Estimates, from a fitted model

# ML-estimated bulk modulus [gigapascals]; ML-estimated θ_D [K]; ML-estimated total thermal conductivity [W/(m K)]
Cs0.581Rb0.249Fe1.72Se2 is 22 166 1.17
GdS5 is 30 228 1.91
YPt3Ru is 190 270 16.6
Cr0.74Zr0.3Cl3.26 is 15 213 1.21
SiRh3 is 250 368 13.6
CsEuPt4N4 is 90 209 5.3
MgSnSb2 is 44 218 4.02
Ba(HF2)2 is 34 267 1.76